Properties predicted by machine learning for real and hypothetical materials (not calculations).

Formula  Theory  Remark  Effective metal work function [eV]
film of crystalline NbAlN2 on a-HfO2  ML-r2SCAN  a learned potential made the glass; this method failed a lab check  3.9
film of Ta3Zr on a-ZrO2, interfacial oxygen 4.5 nm⁻²  ML-r2SCAN  a learned potential made the glass; this method failed a lab check  3.8